ML estimates for possibly hypothetical materials:

Task: estimate the ML-r2SCAN with HSE06 band edges result for the InGaP2(001)–LaNi3 interface (remark: this method failed a lab check).
Answer: n-type SBH 0.49 eV

Task: estimate the ML-r2SCAN with HSE06 band edges result for the AlGaN2(0001)–Yb3Ge5 interface (remark: this method failed a lab check).
Answer: n-type SBH 1.62 eV

Q: What does ML-r2SCAN with HSE06 band edges give for the AlN(0001)–Li interface (remark: this method failed a lab check)?
A: The n-type SBH is 1.92 eV.

Q: What does ML-r2SCAN with HSE06 band edges give for the Ge(110)–LuB2 interface (remark: this method failed a lab check)?
A: The n-type SBH is 0.50 eV.